Estimated by a model fitted to DFT

1. HfO2 [Pca21], Be on Hf's site next to Nb on Hf's site: ML-predicted HSE06 (remark: shallow levels aren't counted) -4/-5 level relative to the VBM 5.93 eV